| Compound | Symmetry | Theory | Δn |
|---|---|---|---|
| CuZn2TlTe4 | P1 | ML-r2SCAN and r2SCAN+rVV10 | 0.09 |
| SrMg2V2Ni8O15 | I41/acd | ML-DFT-HSE06 | 0.02 |